Surrogate-model predictions

Q: What does estimated r²SCAN+rVV10 give for Cd(0001)/Ta2C(0001) (anti-CdI2 type) (remark: this method has passed no lab check, and failed one on pairs that react)?
A: The work of separation W_sep is 2.83 J m⁻².

Q: What does estimated r²SCAN+rVV10 give for P6322 Ni3N(11-21)/Pmmn RuB2(100)?
A: The work of separation W_sep is 4.09 J m⁻².